Formula & Method & Remark & Result \\
\hline
orthorhombic Cu2CdSiS4(010)/rhombohedral GeSb2Te4(0001) stack & ML-r²SCAN+rVV10 with HSE06 band edges & - & VBM of Cu2CdSiS4 relative to GeSb2Te4 -1.18 eV \\
hexagonal MoS2(0001)/trigonal BaMg2Sb2(0001) stack & ML-r²SCAN+rVV10 with HSE06 band edges & - & VBM of MoS2 relative to BaMg2Sb2 -1.07 eV \\
P-6m2 GaSe(0001) on Cc Ga2Se3(010) & ML-r²SCAN+rVV10 with HSE06 band edges & - & VBM of GaSe relative to Ga2Se3 0.23 eV \\
tetragonal LiOH(001)/cubic MgIn2S4(100) stack & ML-r²SCAN+rVV10 with HSE06 band edges & - & VBM of LiOH relative to MgIn2S4 0.96 eV \\
trigonal La2O3(0001)/CaGd2O4(001) [Pnma] stack & ML-r²SCAN+rVV10 with HSE06 band edges & 4f levels left out & VBM of La2O3 relative to CaGd2O4 -0.02 eV \\
SnSe(010) [Cmcm]/tetragonal CaTiO3(100) stack & ML-r²SCAN+rVV10 with HSE06 band edges & - & VBM of SnSe relative to CaTiO3 2.72 eV \\
hexagonal GaN(10-10)/rhombohedral InGaZnO4(11-20) stack & ML-r²SCAN+rVV10 with HSE06 band edges & - & VBM of GaN relative to InGaZnO4 0.97 eV \\
hexagonal BeO(10-10)/hexagonal WSe2(0001) stack & ML-r²SCAN+rVV10 with HSE06 band edges & - & VBM of BeO relative to WSe2 -3.39 eV \\